amorphous SiYTiON (26.1 at.% Si, 7.5 at.% Y, 5.9 at.% Ti, 30.8 at.% O and 29.6 at.% N) by ML-r2SCAN with HSE06's shift (remark: a learned potential made the glass; this method failed a lab check) → estimated band gap energy by the Tauc method 3.5 eV
amorphous gallium silicon tantalum oxide (Ga0.64Si0.25Ta0.11O1.735) by ML-r2SCAN with HSE06's shift (remark: a learned potential made the glass; this method failed a lab check) → estimated band gap energy by the Tauc method 4.5 eV
amorphous Hf-Sc-O (cation ratio Hf:Sc = 77:23) by ML-r2SCAN with HSE06's shift (remark: a learned potential made the glass; this method failed a lab check) → estimated band gap energy by the Tauc method 5.5 eV
amorphous Ge-Ga-Pb (46 at.% Ga and 7 at.% Pb, balance Ge) by ML-r2SCAN with HSE06's shift (remark: a learned potential made the glass; this method failed a lab check) → estimated band gap energy by the Tauc method 0.6 eV